Estimates, from a fitted model

# ML-estimated Debye characteristic temperature [K]; ML-estimated thermal conductivity [W/(m K)]; ML-estimated formation enthalpy [eV/at.]; ML-estimated melting temperature [K]
SRh2Ge: 310, 7.8, -0.56, 1346
Zr1.58Ni2Sn1.42: 350, 10.6, -0.65, 1664
Be0.35Zn0.65O: 550, 15.6, -2.24, 1927
Li15Ir2Rh15: 340, 60, -0.17, 1246
MnAs2: 350, 4.77, -0.27, 1105
Hg3Eu5: 130, 6.4, -0.50, 1027
ScOBiS2: 250, 1.87, -1.72, 1407
Pb5Pr2Al5: 200, 16.9, -0.32, 984
TaNbIn: 270, 17.1, -0.08, 1895
Ti5Si2C3: 760, 37.9, -0.89, 2435
Sn2CoCe: 240, 8.1, -0.57, 1505
FePH4Cl3 (P1): 270, 1.82, -0.66, 487
Re3Ge6.87Ga0.13: 430, 13.5, -0.04, 1578
NSn3: 200, 14.2, 0.10, 693
Na6Ho2Mn3Ge3S15: 270, 1.27, -1.24, 1167
Ga2TbSi2: 340, 32.8, -0.45, 1173
MnInPd: 230, 19.9, -0.42, 1294
Mg0.97Te0.03: 380, 70, -0.06, 897
Sc0.96Er0.04: 330, 13.7, -0.14, 1690
HfIrTiVZr: 260, 5.9, -0.47, 1720
Sr2Mn2CuP2O2: 310, 2.51, -1.62, 1578
Nb3.4Al0.6: 310, 12.1, -0.14, 1957
YNi2Ti (Fm-3m, no. 225): 280, 11.4, -0.35, 1383
Ir0.9Ru0.1: 410, 107, 0.00, 2528
CeRh2Ga1.9C0.1: 230, 14.0, -0.82, 1514
Li3I2Br: 210, 0.87, -1.53, 749
Ca0.98Fe4Sb11.476Ga0.604: 290, 1.68, -0.19, 1100
STe4: 150, 1.28, 0.00, 639
Ni6S6Be: 380, 8.5, -0.55, 1323
CaZr4As6O24: 420, 3.80, -2.41, 1618
Ge2Ir: 250, 18.0, -0.29, 1406
LaNb: 170, 13.6, 0.06, 1449